Q: What does ML-DFT (r2SCAN) give for a (110)-oriented cubic Pt2IrZn surface (Fm-3m)?
A: The surface energy is 1.78 J/m².

Q: What does ML-r2SCAN with HSE06 band edges give for the Si (111)–ScZn interface, with segregated B (remark: this method failed a lab check)?
A: The electron barrier is 0.27 eV.

Q: What does ML-DFT (r2SCAN) give for a single gallium impurity atom in cubic copper (Cu) (Fm-3m)?
A: The heat of solution from its element is -0.45 eV.

Q: What does ML-r2SCAN+rVV10 give for amorphous Se42Te37Si21 (remark: a learned potential made the glass)?
A: The Young's modulus is 13.8 GPa.

Q: What does ML-r2SCAN+rVV10 with HSE06 band edges give for Si substituting for Ga (Si_Ga) in rhombohedral HgGa4Sb4Te (R3m) (in the growth regime where the defect forms most readily) (remark: further charges may be stable)?
A: The formation energy with Fermi level in mid gap is 0.62 eV.

Task: estimate the ML-DFT (r2SCAN) result for Hf4C2As (Cmcm).
Answer: formation energy -1.01 eV per atom

Task: estimate the ML-r2SCAN+U+rVV10 result for monoclinic Cr2Re2O13 (C2).
Answer: formation energy -1.54 eV per atom

Q: What does ML-r2SCAN with HSE06 band edges give for F substituting for O (F_O) in orthorhombic strontium hafnate (Pnma) (remark: further charges may be stable)?
A: The transition level above valence band (+1/0) is 5.81 eV.